Estimates, from a fitted model

# ML-estimated lowest direct gap [eV]; ML-estimated characteristic Debye temperature [kelvins]; ML-estimated bulk modulus B [GPa]; ML-estimated shear modulus [GPa]; ML-estimated linear thermal expansion coefficient [ppm/°C]
SrDyAgSe3: 2.40 220 51 26.9 14.6
Mg2Tl3Cr4Sb3S14: 1.53 250 45.9 25.3 11.9
MgSi2: 1.26 460 63 32.3 10.0
HfN0.95Cs0.05F: 4.02 370 146 75 8.2
rhombohedral ScAgS2 (R3m): 2.67 260 68 25.5 11.9
PrAl3N4: 3.95 620 164 93 6.4
Cs2AgBiBr4.6I1.4: 2.43 130 21.9 8.5 25.6
strontium orthogermanate: 5.78 400 88 43.7 11.3
GeS0.93Se0.07: 1.58 270 36.2 22.1 13.6
MoRe0.01Se1.99: 1.45 250 45.3 33.3 8.7
Eu3Ag2Hf2Se8: 1.43 190 53 23.6 11.4
B2H18C3Cl9O3: 6.42 230 9.4 4.70 34.1
GaP0.98Bi0.02: 2.26 430 86 53 4.9
HAlBr4: 6.10 120 7.0 3.95 32.7
Ge0.98Cu0.02: 0.79 340 67 41.2 8.1
NiS1.92Se0.08: 1.53 420 89 55 11.9